Rough figures, taken from calculations and perturbed at random

When Al on In's site next to N on O's site in bixbyite In2O3 in Ia-3 is calculated with approximate HSE06, the neutral-state association energy is -0.39 eV.
We ran approximate HSE06 on fluorine in place of one oxygen atom paired with substitutional nitrogen on the oxygen sublattice in monoclinic Ga2O3 and found that its depth of the +1/0 level below the CBM is 2.54 eV.
When Ca on La's site next to N on O's site in rhombohedral LaAlO3 is calculated with approximate HSE06 (remark: Ca_La–N_O(+5) may not be converged), the pair binding energy (Ca_La(+1) + N_O(+4) → Ca_La–N_O(+5)) is 2.63 eV.
We ran approximate HSE06 on a complex of F at a C site and a vacancy on the Si site in 4H-SiC in P63mc and found that its (-2/-3) level measured from the valence band maximum is 3.18 eV.
We ran approximate HSE06 on C on O's site next to interstitial Cu in monoclinic HfO2 (remark: a level of C_O–Cu_i may be missing) and found that its binding energy (positive if they attract) (C_O(-2) + Cu_i(+1) → C_O–Cu_i(-1)) is 1.25 eV.
When the Si_Ga-Zn_Ga pair in zinc-blende GaAs in F-43m is calculated with approximate HSE06, the binding energy when E_F lies at mid-gap is 0.28 eV.
We ran approximate r2SCAN on Ru in interstitial configuration carrying total charge +2 in InGaAs2 (ordered zinc-blende) (remark: At the highest saddle the closed shell isn't the lowest electronic state; If the spin changes on the way, to 2 unpaired electrons, the barrier in r2SCAN could be as low as 0.74 eV; If the spin changes on the way, to 2 unpaired electrons, the barrier in HSE06 could be as low as 0.81 eV) and found that its rate-limiting migration barrier (within the (0 0 1) plane) is 0.87 eV.
We ran approximate HSE06 on the F_O-V_Sr pair in tetragonal SrTiO3 in I4/mcm (remark: sensitive to the host's soft mode; the perfect host can distort, which the reference lacks; the host may rearrange around F_O–v_Sr(+2); a lower state of F_O–v_Sr(+2) may be missing; the host may rearrange around v_Sr(0)) and found that its complex binding energy, F_O(+1) + v_Sr(0) + h⁺ → F_O–v_Sr(+2) is 0.63 eV.
We ran approximate HSE06 on a Si_Ge substitution beside a N atom occupying a Ge site in diamond-cubic Ge in Fd-3m and found that its binding energy with pair and constituents neutral is 0.43 eV.
We ran approximate HSE06 on the C_As-H_i pair in cubic BAs and found that its binding energy (positive if they attract) (between neutral defects) is 2.35 eV.
When the nearest-neighbour configuration of N substituting for Si and a single Se atom replacing Si in diamond cubic Si in Fd-3m is calculated with approximate HSE06, the binding energy (positive if they attract) (between neutral defects) is 2.09 eV.
When interstitial Ar diffusion in GaN in P63mc (wurtzite, charge 0) is calculated with approximate r2SCAN, the migration barrier (within the (0 0 1) plane) is 0.91 eV.
When a complex of an empty La lattice site and the H_i defect at nearest-neighbour separation in hexagonal La2O3 is calculated with approximate HSE06 (remark: the host may rearrange around v_La–H_i(+1); the host may rearrange around v_La(0)), the binding energy associated with v_La(0) + H_i(+1) → v_La–H_i(+1) is 1.22 eV.
We ran approximate r2SCAN on C(O) diffusing via V(O) carrying total charge 0 in Y2O3 in Ia-3 (bixbyite) and found that its migration energy (in all three dimensions) is 2.59 eV.
When substitutional Y on the Zr sublattice next to a F_i interstitial in monoclinic ZrO2 in P21/c is calculated with approximate HSE06 (remark: Y_Zr–F_i(0) can rearrange into a lower defect; the host may rearrange around Y_Zr–F_i(0); Y_Zr–F_i can rearrange into a lower defect), the E(0/-2) − E_VBM is 2.23 eV.
We ran approximate r²SCAN on interstitial vanadium diffusion in indium phosphide (InP) in F-43m (zinc-blende, q = +2, unpaired electrons: 3) and found that its Em (3D) is 1.48 eV.
When substitutional W on the Hf site in the first coordination shell of Sr at a site normally held by Hf in Hf0.5Zr0.5O2 in hafnia's polar orthorhombic form, with Hf and Zr in alternate (001) planes is calculated with approximate HSE06 (remark: the host may rearrange around Sr_Hf–W_Hf(+3); the host may rearrange around Sr_Hf(+1)), the pair binding energy at total charge +3 is 0.14 eV.
We ran approximate HSE06 on the C_Si-Ge_Si complex in beta-Si3N4 and found that its binding energy for C_Si(+1) + Ge_Si(0) → C_Si–Ge_Si(+1) is 0.23 eV.
We ran approximate HSE06 on Cd_Zn–V_Zn pair in charge state -2 in ZnSe in F-43m (zinc-blende) and found that its diffusion barrier (in all three dimensions) is 1.2 eV.
We ran approximate r2SCAN on F_i^+1 in anatase TiO2 (remark: At the highest saddle the closed shell isn't the lowest electronic state) and found that its hopping barrier for long-range diffusion (within the (0 0 1) plane) is 2.96 eV.
We ran approximate r2SCAN on Au on interstitial sites [-1] in wurtzite AlN and found that its migration barrier (within the (0 0 1) plane) is 0.35 eV.
We ran approximate HSE06 on the Al_Ga substitutional defect paired with one O atom in an interstitial position at nearest-neighbour distance in InGaZnO4 in P2/m (an ordered alloy) and found that its transition level above valence band (+1/0) is 0.69 eV.
When Hf migration by the vacancy mechanism in YOF in R-3m (rhombohedral, on Y's site, paired with a vacancy of Y, charge -2) is calculated with approximate HSE06, the kinetic barrier to long-range diffusion (within the (0 0 1) plane) is 2.96 eV.
When a complex of Si at a Zn site and a Sn atom occupying a Zn site in wurtzite ZnO is calculated with approximate HSE06, the binding energy at E_F = the conduction band's bottom is 0.3 eV.
We ran approximate r2SCAN on the Pt interstitial [0] in GeO2 in P3121 (α-quartz) and found that its migration enthalpy (along [0 0 1]) is 0.73 eV.
When Ag on Cd's site next to As on Te's site in zinc-blende CdTe is calculated with approximate HSE06, the E(-1/-2) − E_VBM is 1.09 eV.
We ran approximate r2SCAN on the +2 state of the interstitial S atom in garnet Y3Al5O12 and found that its migration barrier (in all three dimensions) is 1.18 eV.
We ran approximate r2SCAN on Y_Sn with a neighbouring V_Sn, q = -5 in SnO2 (rutile) (remark: r2SCAN's barrier changed by -0.40 eV from the smaller supercell to the larger, so it may not be converged in the cell's size; The guest and the vacancy have formal charges of one sign, so they may repel, and be kept together only by the definition) and found that its rate-limiting migration barrier (in all three dimensions) is 2.92 eV.
We ran approximate HSE06 on an empty Al lattice site directly beside an interstitial H atom in zinc-blende AlAs in F-43m (remark: v_Al–H_i can rearrange into a lower defect; v_Al can rearrange into a lower defect) and found that its binding energy (positive if they attract) (v_Al(0) + H_i(+1) → v_Al–H_i(+1)) is 1.17 eV.
When Na substituting for Sn immediately neighbouring Na on the Sn sublattice in α-SnO in P4/nmm is calculated with approximate HSE06, the equilibrium binding energy at the conduction band's bottom is -0.4 eV.
When the O monovacancy in the first coordination shell of the Cl_O substitutional defect in cuprite Cu2O is calculated with approximate HSE06, the (0/-1) level measured from the valence band maximum is 1.24 eV.
When B on the Be sublattice in the first coordination shell of B occupying one Be site in wurtzite BeO is calculated with approximate HSE06, the E_C − ε(0/-1) is 1.92 eV.